Surrogate-model predictions

Task: estimate the estimated HSE result for Hf-site Lu neighboring O-site P in monoclinic hafnium oxide (remark: shallow levels aren't counted).
Answer: trap level E_t − E_v (+/2+) 2.64 eV

Task: estimate the ML-estimated HSE result for migration of the I_{C}–v_{C} pair in 3C-silicon carbide (-1 charge state).
Answer: migration barrier 4.75 eV

Task: estimate the ML-HSE result for Si-site Ag neighboring Si-site C in low quartz (silica) (remark: shallow levels aren't counted).
Answer: trap level E_t − E_v (−/0) 1.95 eV